README: all listed values are machine-learned estimates of what the stated method would give and should not be cited as calculations or measurements. Some random noise has been added.

Next is the Se_Si substitutional defect at the interface of ZrGe2 on Si(001) (remark: an idealized interface), where ML-r2SCAN puts the segregation energy per dopant atom at -2.1 eV.
For the P_Si substitutional defect located at the Si(111)/NbAl3 boundary (remark: an idealized interface), we find the ML-r2SCAN best-site segregation energy (interface minus semiconductor interior) to be about -1.4 eV.
Within the ML-r2SCAN approximation, the dopant segregation energy (positive if the dopant prefers the semiconductor interior to every interface site) for Cl at an interstitial site located at the Si(111)/Sc5Si3 (Mn5Si3 type) boundary (remark: an idealized interface) takes the value about -6.1 eV.
For the PtGe2 (CaCl2 type)/Ge(111) heterointerface hosting a single H interstitial (remark: an idealized interface), ML-r2SCAN gives the segregation energy (negative when the best interface site is more stable than a site inside the semiconductor) as -0.96 eV.
Property: segregation energy (dopant energy at the best interface site minus that inside the semiconductor); system: the W/Si(110) interface with interstitial vanadium (remark: an idealized interface); ML-r2SCAN value: -1.55 eV.
For Se substituting for Ge at the plane of contact between Gd3Si5 (AlB2 type with ordered vacancies) and Ge(111) (remark: an idealized interface), ML-r2SCAN gives the best-site segregation energy as -2.7 eV.
The ML-r2SCAN result for the interface segregation energy of the WSi2/Si(001) interface with Zn on a host lattice site (remark: an idealized interface) is -1.92 eV.
Within ML-r2SCAN, the segregation energy (dopant energy at the best interface site minus that inside the semiconductor) for the Ag interstitial at the interface that Si(001) forms with TaPt2 (remark: an idealized interface) comes to -2.4 eV.
